Estimates from a network trained on simulations for possibly hypothetical materials (not calculations):

ML-HSE run on GeSiOBr₂ [No. 12] finished: predicted VBM–CBM gap = 2.59 eV
ML-DD-r2SCANH with spin-orbit coupling run on Fr₃PdH₅ [No. 127] finished: predicted VBM–CBM gap = 4.09 eV